Task: estimate the ML-r2SCAN+rVV10 result for amorphous Se40S36Sn14In10 (remark: a learned potential made the glass).
Answer: energy of formation from the elements -0.22 eV per atom

Q: What does ML-DFT (r2SCAN) give for rhodium magnesium germanide (RhMg2Ge) (Pmmm)?
A: The formation energy per atom is -0.41 eV per atom.

Task: estimate the ML model of a dielectric-dependent hybrid + spin-orbit coupling result for KTa0.5Nb0.5O3/LaAl0.5In0.5O3 on SrHf0.25Ti0.75O3(001) (remark: this method failed a lab check).
Answer: valence-band edge of KTa0.5Nb0.5O3 above that of LaAl0.5In0.5O3 0.11 eV

Q: What does ML-DFT (r2SCAN) give for InO3Rh perovskite?
A: The electron band mass is 0.65 m0.

Q: What does ML-DFT (r2SCAN) give for In2AsP(110) with an YIn3 overlayer?
A: The specific interfacial energy is 0.24 J/m^2.

Q: What does ML-r2SCAN with hybrid band edges give for amorphous Al0.8B0.2O1.5 on InAlAs2 (remark: a learned potential made the glass; this method failed a lab check)?
A: The conduction band offset (barrier for electrons) is 2.24 eV.

Task: estimate the ML-r2SCAN+rVV10 result for Cl4Cs2Ge (C2/m).
Answer: electron band mass 0.93 m0

Q: What does ML-r2SCAN+rVV10 give for amorphous In25La21Te54 (remark: a learned potential made the glass)?
A: The dens. is 5.88 g/cc.